A fitted model's guesses for real and hypothetical materials (not first-principles results):

Formula  Symmetry  Theory  Resistivity × MFP along the best axis [×10⁻¹⁶ Ω m²]
BaNdMgGa₂NiGe₅  P3̄m1, #164  ML-r²SCAN  24
NbFeIr2  P4/mmm  ML-r²SCAN  10
In₃Mn₂Ru  Cmmm, #65  ML-r²SCAN  20
YPd₂Zn  Pnma, #62  ML-r²SCAN  14
Ni₂Ag₆Pt  C2/m, #12  ML-r²SCAN  11
Zr3Sc5Ti2Zn5Pd5  P4mm  ML-r²SCAN  17
Sc3Al6In2Pt  R3m  ML-r²SCAN  20
LaScGe₂  Pnma, #62  ML-r²SCAN  17
Mg₂Al₃Zn₁₂Ga₃  Amm2, #38  ML-r²SCAN  11
Sc₂ZrRh  Pma2, #28  ML-r²SCAN  14
Pt₁₂Ge₅  I4/m, #87  ML-r²SCAN  20
Nb14Zn6Pd8Pt5  R-3m  ML-r²SCAN  18